Source of all values: a machine-learned model estimating the named method's output, not calculations or measurements. Some random noise has been added.

As for the 1NN complex of Li at a site normally held by Ge with the Mn-on-Ge substitution in germanium, the pair dissociation energy (energy needed to split the neutral pair into isolated neutral defects) with ML-predicted HSE06 comes out at about 1.5 eV.
For the trap binding energy (last interstitial only, all species neutral, positive if trapped) for a vacancy decorated with two Sb on adjacent substitutional sites in silicon with an interstitial Au atom attached, the ML-predicted HSE06 value is 4.5 eV.
The ML-predicted HSE06 data give the trapping energy (energy released when the neutral cluster binds one more neutral interstitial) for the defect in Si made by adding an extra Fe atom between lattice sites to the Zn2V complex as about 2.0 eV.
We consider the vacancy-centred P3V cluster in germanium, for which the ML-predicted HSE06 total binding energy (neutral cluster relative to all its separate neutral parts, positive if bound) is 3.9 eV.
Checked the ML-predicted HSE06 defect-defect binding energy for Mn on the Si sublattice as a nearest neighbour of the Fe-on-Ge substitution in SiGe (F-43m) (remark: all defects neutral) and got 1.8 eV.
The neutral binding energy (referenced to the two isolated neutral defects, positive if pairing is favoured) that ML-predicted HSE06 assigns to S occupying one Si site paired with the Ag_Si substitutional defect at nearest-neighbour distance in Si is about 2.2 eV.
In this work, the vacancy-dopant cluster binding energy (amount by which the neutral cluster lies below all its isolated neutral parts) for a complex of one vacancy and three C and one Ga on adjoining lattice sites in Ge (Fd-3m) at the ML-predicted HSE06 level is 1.16 eV.
If you need the interstitial trapping energy (energy before capture minus energy after, neutral charge states throughout) for the defect in Ge made by adding the Pd_i defect to a dopant-vacancy complex of composition S3V, ML-predicted HSE06 gives 2.2 eV.
With ML-predicted HSE06, the binding energy (separated minus paired, all defects neutral) for a defect pair in SiGe, ordered as zinc blende (the real alloy is random) with Ta substituting for Si next to S occupying one Si site is 0.77 eV.
Density functional theory with ML-predicted HSE06 puts the neutral-pair binding energy (positive when the pair is more stable than its separate neutral parts) for C on the Ge sublattice and W occupying one Ge site side by side in germanium at about 1.1 eV.
The value we adopt for the ML-predicted HSE06 neutral-pair binding energy (positive when the pair is more stable than its separate neutral parts) of the nearest-neighbour configuration of Pd occupying one Ge site and B occupying one Ge site in SiGe, ordered as zinc blende (the real alloy is random) is 0.3 eV.
For the 1NN complex of Ru on the Si sublattice with substitutional Cu on the Si site in SiGe, ordered as zinc blende (the real alloy is random), the binding energy (energy released when two neutral defects form a neutral pair) at the ML-predicted HSE06 level of theory is 0.4 eV.
